These calculated values have been blurred a little, so none is exact

Q: What does approximate HSE06 give for Ti on Hf's site next to a vacancy of Hf in HfO2 (Pca21) (remark: Ti_Hf–v_Hf(+2) can rearrange into a lower defect; the host may rearrange around Ti_Hf–v_Hf(+2); Ti_Hf–v_Hf can rearrange into a lower defect; the host may rearrange around Ti_Hf(+2); v_Hf(0) can rearrange into a lower defect; the host may rearrange around v_Hf(0); v_Hf can rearrange into a lower defect)?
A: The binding energy of the complex for (Ti_Hf-V_Hf)^2+ formed from Ti_Hf^2+ + V_Hf^0 (positive = bound) is 0.53 eV.

Q: What does approximate HSE06 give for the Si_C–C_i pair in 4H-SiC (P6_3mc) (remark: Si_C–C_i(+2) has rearranged away from the named sites)?
A: The (2+/0) thermodynamic transition level above the valence band edge is 2.36 eV.